Estimates, from a fitted model

# ML-estimated lattice constant a [Å]; ML-estimated room-temperature thermal conductivity [W m⁻¹ K⁻¹]
manganese copper gallium nitride Mn3Cu0.39Ga0.61N0.91 (space group Pm-3m) = 4.03 8.2
Li14V2(N2O)3 (space group P-3) = 5.80 4.48
EuO3Pd2 (space group P6/mmm) = 5.63 4.69
HgSe0.47S0.53 (space group F-43m) = 6.05 1.07
sodium terbium titanium oxide Na2Tb2Ti3O10 (space group I4/mmm) = 3.86 1.91
H2GaNi3 (space group P6_3/mmc) = 3.61 38.3
barium samarium ruthenium oxide Ba2SmRuO6 (space group Fm-3m) = 8.0 2.55
KLi5S3 (space group P-6) = 5.78 4.62
Ir0.3Cr0.7O2 (space group P42/mnm) = 4.41 14.2
Sr6Li2Cr2Ru2O17 (space group P6_3/mmc) = 5.43 1.68
CsGe3Si2As6O25 (space group P-31c) = 6.5 4.11
Cs2CuCl1.3Br2.7 (space group I4/mmm) = 5.94 0.68
magnesium manganese telluride Mg0.4Mn0.6Te0.92 (space group P4/nmm) = 4.69 2.04
Cu-Sn-Ti compound CuSn2Ti5 (space group I4/mcm) = 8.6 4.81
pyrochlore In2Pt2O7 = 9.9 10.1
rubidium lanthanum iron oxide Rb11La12Fe3O28 (space group P4/mbm) = 8.1 1.40